SrHf0.5Ge0.5O3/lanthanum gallate on a (001) GdScO3 substrate by an ML model of a dielectric-dependent hybrid+SOC (remark: this method failed a lab check) → VBO (SrHf0.5Ge0.5O3 − LaGaO3) -0.4 eV
KTa0.25Nb0.75O3/BaSn0.5Ge0.5O3 on a (001) Ba0.5Sr0.5Hf0.5Sn0.5O3 substrate by an ML model of a dielectric-dependent hybrid+SOC (remark: this method failed a lab check) → VBO (KTa0.25Nb0.75O3 − BaSn0.5Ge0.5O3) 0.2 eV
lead titanate/La0.5Y0.5LuO3 on a (001) BaSnO3 substrate by an ML model of a dielectric-dependent hybrid+SOC (remark: this method failed a lab check) → VBO (PbTiO3 − La0.5Y0.5LuO3) 0.7 eV
lead titanate/PbZr0.5Hf0.5O3 on a (001) PbZrO3 substrate by an ML model of a dielectric-dependent hybrid+SOC (remark: this method failed a lab check) → VBO (PbTiO3 − PbZr0.5Hf0.5O3) 0.2 eV
calcium zirconate/Ca0.5Pb0.5ZrO3 on a (001) BaSnO3 substrate by an ML model of a dielectric-dependent hybrid+SOC (remark: this method failed a lab check) → VBO (CaZrO3 − Ca0.5Pb0.5ZrO3) -1.3 eV
La0.5Bi0.5LuO3/NaTa0.5Nb0.5O3 on a (001) LaScO3 substrate by an ML model of a dielectric-dependent hybrid+SOC (remark: this method failed a lab check) → VBO (La0.5Bi0.5LuO3 − NaTa0.5Nb0.5O3) 0.8 eV
calcium zirconate/barium titanate on a (001) SrTiO3 substrate by an ML model of a dielectric-dependent hybrid+SOC (remark: this method failed a lab check) → VBO (CaZrO3 − BaTiO3) -0.8 eV
β-Al0.75Ga1.25O3/β-Al1.25Ga0.75O3 on β-AlIn0.25Ga0.75O3(−201) by an ML model of a dielectric-dependent hybrid+SOC (remark: this method failed a lab check) → VBO (β-Al0.75Ga1.25O3 − β-Al1.25Ga0.75O3) 0.2 eV
Sr0.5Pb0.5Sn0.5Ti0.5O3/lead hafnate on a (001) K0.5Ag0.5TaO3 substrate by an ML model of a dielectric-dependent hybrid+SOC (remark: this method failed a lab check) → VBO (Sr0.5Pb0.5Sn0.5Ti0.5O3 − PbHfO3) 0.0 eV
BiLuO3/PbSnO3 on BiAl0.25Sc0.75O3(001) by an ML model of a dielectric-dependent hybrid+SOC (remark: this method failed a lab check) → VBO (BiLuO3 − PbSnO3) 0.5 eV
β-Al0.75In0.5Ga0.75O3/β-Al1.25In0.25Ga0.5O3 on a (010) β-Al0.25In0.25Ga1.5O3 substrate by an ML model of a dielectric-dependent hybrid+SOC (remark: this method failed a lab check) → VBO (β-Al0.75In0.5Ga0.75O3 − β-Al1.25In0.25Ga0.5O3) 0.2 eV
β-Al0.75Ga1.25O3/β-Al1.5Ga0.5O3 on a (001) β-In0.75Ga1.25O3 substrate by an ML model of a dielectric-dependent hybrid+SOC (remark: this method failed a lab check) → VBO (β-Al0.75Ga1.25O3 − β-Al1.5Ga0.5O3) 0.3 eV
β-Al0.5In0.25Ga1.25O3/β-Al1.25In0.25Ga0.5O3 on a (010) β-In0.25Ga1.75O3 substrate by an ML model of a dielectric-dependent hybrid+SOC (remark: this method failed a lab check) → VBO (β-Al0.5In0.25Ga1.25O3 − β-Al1.25In0.25Ga0.5O3) 0.2 eV
K0.5Na0.5NbO3/AgTa0.25Nb0.75O3 on a (001) SrHf0.25Ti0.75O3 substrate by an ML model of a dielectric-dependent hybrid+SOC (remark: this method failed a lab check) → VBO (K0.5Na0.5NbO3 − AgTa0.25Nb0.75O3) -0.7 eV
sodium tantalate/strontium stannate on a (001) SrTiO3 substrate by an ML model of a dielectric-dependent hybrid+SOC (remark: this method failed a lab check) → VBO (NaTaO3 − SrSnO3) 0.3 eV
β-Al0.25Ga1.75O3/β-Ga2O3 on a (010) β-In0.25Ga1.75O3 substrate by an ML model of a dielectric-dependent hybrid+SOC (remark: this method failed a lab check) → VBO (β-Al0.25Ga1.75O3 − β-Ga2O3) 0.0 eV
β-Ga2O3/β-Al1.25Ga0.75O3 on β-Al1.5Ga0.5O3(001) by an ML model of a dielectric-dependent hybrid+SOC (remark: this method failed a lab check) → VBO (β-Ga2O3 − β-Al1.25Ga0.75O3) 0.2 eV
PbHf0.5Ge0.5O3/potassium tantalate on a (001) KTaO3 substrate by an ML model of a dielectric-dependent hybrid+SOC (remark: this method failed a lab check) → VBO (PbHf0.5Ge0.5O3 − KTaO3) 0.9 eV
β-Al1.5Ga0.5O3/β-AlIn0.5Ga0.5O3 on a (010) β-Ga2O3 substrate by an ML model of a dielectric-dependent hybrid+SOC (remark: this method failed a lab check) → VBO (β-Al1.5Ga0.5O3 − β-AlIn0.5Ga0.5O3) -0.1 eV
K0.5Na0.5Ta0.25Nb0.75O3/KTaO3 on GdScO3(001) by an ML model of a dielectric-dependent hybrid+SOC (remark: this method failed a lab check) → VBO (K0.5Na0.5Ta0.25Nb0.75O3 − KTaO3) 0.2 eV
sodium niobate/lanthanum scandate on a (001) NdGaO3 substrate by an ML model of a dielectric-dependent hybrid+SOC (remark: this method failed a lab check) → VBO (NaNbO3 − LaScO3) -0.3 eV
LaSc0.75In0.25O3/potassium metaantimonate on a (001) SrTiO3 substrate by an ML model of a dielectric-dependent hybrid+SOC (remark: this method failed a lab check) → VBO (LaSc0.75In0.25O3 − KSbO3) 0.5 eV
SrZr0.75Sn0.25O3/calcium stannate on a (001) CaTiO3 substrate by an ML model of a dielectric-dependent hybrid+SOC (remark: this method failed a lab check) → VBO (SrZr0.75Sn0.25O3 − CaSnO3) 0.3 eV
LaAl0.75Sc0.25O3/PbZr0.25Sn0.75O3 on a (001) LaInO3 substrate by an ML model of a dielectric-dependent hybrid+SOC (remark: this method failed a lab check) → VBO (LaAl0.75Sc0.25O3 − PbZr0.25Sn0.75O3) -0.5 eV
Ba0.5Pb0.5Hf0.5Ti0.5O3/Ba0.5Sr0.5Hf0.25Ti0.75O3 on a (001) KTaO3 substrate by an ML model of a dielectric-dependent hybrid+SOC (remark: this method failed a lab check) → VBO (Ba0.5Pb0.5Hf0.5Ti0.5O3 − Ba0.5Sr0.5Hf0.25Ti0.75O3) 0.6 eV
BaHf0.25Ti0.75O3/Ba0.5Pb0.5ZrO3 on a (001) KTaO3 substrate by an ML model of a dielectric-dependent hybrid+SOC (remark: this method failed a lab check) → VBO (BaHf0.25Ti0.75O3 − Ba0.5Pb0.5ZrO3) -0.7 eV
β-In0.5Ga1.5O3/β-Al0.25In0.5Ga1.25O3 on a (001) β-Al1.5In0.5O3 substrate by an ML model of a dielectric-dependent hybrid+SOC (remark: this method failed a lab check) → VBO (β-In0.5Ga1.5O3 − β-Al0.25In0.5Ga1.25O3) -0.1 eV
β-Al1.25In0.5Ga0.25O3/β-Al1.5In0.25Ga0.25O3 on a (−201) β-Al1.25In0.5Ga0.25O3 substrate by an ML model of a dielectric-dependent hybrid+SOC (remark: this method failed a lab check) → VBO (β-Al1.25In0.5Ga0.25O3 − β-Al1.5In0.25Ga0.25O3) 0.3 eV
β-Al0.25In0.5Ga1.25O3/β-Al0.25Ga1.75O3 on a (010) β-Al0.5In0.25Ga1.25O3 substrate by an ML model of a dielectric-dependent hybrid+SOC (remark: this method failed a lab check) → VBO (β-Al0.25In0.5Ga1.25O3 − β-Al0.25Ga1.75O3) 0.1 eV
barium titanate/PbHf0.75Ti0.25O3 on a (001) SrTiO3 substrate by an ML model of a dielectric-dependent hybrid+SOC (remark: this method failed a lab check) → VBO (BaTiO3 − PbHf0.75Ti0.25O3) -0.7 eV
strontium titanate/K0.5Na0.5TaO3 on a (001) Ba0.5Pb0.5TiO3 substrate by an ML model of a dielectric-dependent hybrid+SOC (remark: this method failed a lab check) → VBO (SrTiO3 − K0.5Na0.5TaO3) 0.4 eV
BiIn0.75Lu0.25O3/sodium niobate on a (001) KNbO3 substrate by an ML model of a dielectric-dependent hybrid+SOC (remark: this method failed a lab check) → VBO (BiIn0.75Lu0.25O3 − NaNbO3) 0.8 eV